ML estimates for materials that may not exist (not simulated directly).

compound & space group & method & shear modulus μ [GPa] \\
\hline
PbSnS$_{4}$ & P$\bar{4}$3m, #215 & ML-r2SCAN+rVV10 & 14 \\